Machine-learning estimates for known or invented materials (not simulated directly).

[ML-DFT-r2SCAN] amorphous Ga53Y25Zn17Sb5 oxide (remark: a learned potential made the glass): zero-frequency dielectric constant = 13.8
[ML-DFT-HSE06] Sr₃LaInGa₂S₉ [Cmc2₁, no. 36]: predicted bandgap energy = 2.93 eV
[ML-DFT-r2SCAN] TaTiPt₆ [P4/mmm, no. 123]: modulus of rigidity = 104 GPa
[ML-DFT-r2SCAN] BiCa₂PaO₆ [R3, no. 146]: effective mass of electrons = 18.9 m_0
[ML-r2SCAN+rVV10] a-Si₁₆.₉Al₁₆.₁Zr₅.₂B₂O₃₆.₅N₂₃.₃ (remark: a learned potential made the glass): E_form = -2.33 eV/atom
[ML-DFT-HSE06] MgPd₂Zn₂ [C2/m, no. 12]: predicted bandgap energy = 0.00 eV
[ML-DFT-r2SCAN] NiAl₃Ge₃ [Cmcm, no. 63]: free-carrier plasma frequency = 4.75 eV
[ML-DFT-r2SCAN] TmNSi2 [P63cm]: electron-phonon resistivity at 300 K = 30.8 uOhm cm